# Properties predicted by machine learning for materials that may not exist (not calculations)

When triclinic Nb2Cu2BP (P1) is calculated with ML-r²SCAN, the shear modulus is 118 GPa.
We ran ML-r²SCAN on orthorhombic CaPr2Ge3Pt6C3 (Amm2) and found that its shear modulus is 56 GPa.